Al6 C4 Ca18 N9 S9 (P$\bar{1}$, No. 2); ML-r²SCAN+rVV10; estimated band gap: 0.04 eV
La8YCuBi7 (P63/mcm); ML-r²SCAN+rVV10; estimated band gap: 0.00 eV
amorphous H-Cl-Si-N (32 at.% Cl, 23 at.% Si and 5 at.% N, balance H, ρ = 2.142 g/cm³); ML-DFT (r2SCAN) (remark: a learned potential made the glass); static dielectric constant: 6.74
amorphous Zr62Ta30P8; ML-DFT (r2SCAN) (remark: a learned potential made the glass); E$_{form}$: -0.08 eV atom⁻¹
C10H7FN2O2 (P21); ML-r²SCAN+rVV10; shear modulus: 5.8 GPa
Ba2 Mg1 S3 (Pnma, No. 62), (011) surface plane; ML-r²SCAN+rVV10; VBM depth below vacuum: 4.21 eV
amorphous Ga-Si (19 at.% Si, balance Ga); ML-DFT (r2SCAN) (remark: a learned potential made the glass); static dielectric constant: 19.1
TbNi4Cu (P-6m2), (0001) surface; ML-DFT (r2SCAN); work function Φ: 4.27 eV
Ba2 Bi1 N1 Ni1 (P4/mmm, No. 123); ML-hybrid DFT (HSE06); estimated band gap: 0.00 eV
Cu1 Pd2 Se4 (R$\bar{3}$m, No. 166); ML-DFT (r2SCAN); ω$_{p}$: 3.88 eV
antimony(0001)/spinel-type zinc aluminate (001); ML-r²SCAN+rVV10 with HSE06 band edges; E$_{c}$ − E$_{F}$ at the interface: 2.97 eV
zirconium(0001)/β-YF3-type yttrium fluoride (111); ML-r²SCAN+rVV10 with HSE06 band edges; E$_{c}$ − E$_{F}$ at the interface: 3.08 eV
Co2 Sc3 Zn3 (Cmcm, No. 63), (001) surface plane; ML-DFT (r2SCAN); work function Φ: 3.73 eV
Cu2 O4 Pu1 (I4/mmm, No. 139), (001) surface plane; ML-DFT (r2SCAN); work function Φ: 5.58 eV
stack of two HfTiS$_{6}$ monolayers; ML-r²SCAN+rVV10 (remark: this method failed a lab check); energy per unit area required to separate the layers: 0.331 J/m^2
As1 Na1 Rb1 S3 (C2/m, No. 12); ML-hybrid DFT (HSE06); high-frequency relative permittivity: 3.74